ML-r²SCAN predicts that hexagonal NaSm3GeS7 (space group P63) has a hole mass of 1.4 m_e.
ML-r2SCAN+rVV10 predicts that triclinic Mg(N3)3 (space group P-1) has a hole mass of 6 m_e.
ML-r2SCAN+U gives tetragonal SrGeO4 (space group I41/amd) a hole mass of 4 m_e.
ML-r²SCAN gives trigonal K3GdNb2O8 (space group P-3m1) a hole mass of 5 m_e.
ML-r²SCAN gives monoclinic GaAl4N5 (space group P21) a hole mass of 1.8 m_e.
ML-r2SCAN+rVV10 gives monoclinic C14H15NS3 (space group P21) a hole mass of 8 m_e.
ML-r²SCAN gives tetragonal PdGeTiO6 (space group P42nm) a hole mass of 2.6 m_e.
ML-r2SCAN, averaged at 300 K, over all directions predicts that tetragonal Cu2YBSe4 (space group I-4) has a mean hole mass of 1.3 mₑ.
ML-r2SCAN+U predicts that tetragonal MnAlNiMo2S2O16 (space group I-4m2) has a hole mass of 8 m_e.
ML-r2SCAN+rVV10 predicts that triclinic C22H36N4O8 (space group P-1) has a hole mass of 11 m_e.
ML-r2SCAN+rVV10 gives monoclinic Ca2HfSnN4 (space group P21) a hole mass of 1.4 m_e.
ML-r2SCAN+U predicts that orthorhombic Sr2LaCo2GaO7 (space group Ima2) has a hole mass of 1.3 m_e.
ML-r2SCAN+rVV10 gives triclinic ZrFeSe3 (space group P-1) a hole mass of 2.0 m_e.
ML-r2SCAN+rVV10 predicts that monoclinic C10H16CuBrO4S2 (space group C2/c) has a hole mass of 11 m_e.
ML-r2SCAN+rVV10 predicts that triclinic SnV2Br6 (space group P-1) has a hole mass of 8 m_e.
ML-r²SCAN predicts that rhombohedral KNa2AlH6 (space group R3) has a hole mass of 2.4 m_e.